Learned estimates of DFT results for real and hypothetical materials (not simulated directly).

[ML-r2SCAN meta-GGA] KHg4YTe6 [P-3m1, No. 164]: estimated band gap = 0.57 eV
[ML-r2SCAN meta-GGA] ScNiBi3Pd [Pm]: estimated band gap = 0.00 eV
[ML-r2SCAN meta-GGA] Sc8TiGa2 [C2/m]: estimated band gap = 0.00 eV
[ML-r2SCAN meta-GGA] GdPd2Ga [Pnma, No. 62]: estimated band gap = 0.00 eV